Machine-learning estimates for possibly hypothetical materials (not first-principles results):

ruthenium platinum arsenide RuPtAs6 in C2/m, monoclinic by ML-r²SCAN => degree of transport spin polarisation -2 %
BaZnCoGe2Bi5C in P21/c by ML-r2SCAN+rVV10 => degree of transport spin polarisation 12 %
VZn15 in P-6m2 by ML-r²SCAN => degree of transport spin polarisation -2 %
intermetallic Zr2Cu3Sn in P-1, triclinic by ML-r²SCAN => degree of transport spin polarisation 1 %
Ca2CoB10 in Pbam by ML-r²SCAN => degree of transport spin polarisation 6 %
MgCNi in Imma, orthorhombic by ML-r²SCAN => degree of transport spin polarisation 10 %
europium tantalum selenide Eu5Ta4Se15 in P-3m1, trigonal by ML-r²SCAN => degree of transport spin polarisation 21 %
intermetallic Co2Ni8Pd in C2/m, monoclinic by ML-r²SCAN => degree of transport spin polarisation 66 %
GaFe4AsPt3 in C2/c, monoclinic by ML-r²SCAN => degree of transport spin polarisation 56 %
Mg4CoAl in Immm by ML-r²SCAN => degree of transport spin polarisation 45 %
RhCo6Ba in P-6m2 by ML-r²SCAN => degree of transport spin polarisation 56 %
intermetallic Y12Ru6Au in Im-3, cubic by ML-r²SCAN => degree of transport spin polarisation -6 %
Y2Mg2Zn10NiSn in Fmmm by ML-r²SCAN => degree of transport spin polarisation 10 %
molybdenum pentoxide in Fm-3m, cubic by ML-r2SCAN+U => degree of transport spin polarisation 70 %
scandium vanadium arsenide ScVAs in I4/mmm, tetragonal by ML-r²SCAN => degree of transport spin polarisation 8 %
magnesium zirconium nickel telluride MgZr9Ni2Te18 in R-3, rhombohedral by ML-r²SCAN => degree of transport spin polarisation -4 %
Na2AgMnBr6 in P1 by ML-r2SCAN+U => degree of transport spin polarisation 100 %
chromium niobium sulfide Cr3NbS6 in R3, rhombohedral by ML-r²SCAN => degree of transport spin polarisation 98 %
intermetallic Ba2LaNi3Pt6 in P4mm, tetragonal by ML-r²SCAN => degree of transport spin polarisation 16 %
intermetallic Pt2MnAl in P4/mmm, tetragonal by ML-r²SCAN => degree of transport spin polarisation 16 %
BiCuSN in P4/nmm by ML-r²SCAN => degree of transport spin polarisation -17 %
intermetallic CrAu12Ga3 in P4/mmm, tetragonal by ML-r²SCAN => degree of transport spin polarisation 3 %
Fe24GaAlSc3C3 in Pm-3m, cubic by ML-r²SCAN => degree of transport spin polarisation 48 %
nickel aluminum oxide Ni2AlO4 in Fd-3m, cubic by ML-r2SCAN+U => degree of transport spin polarisation 100 %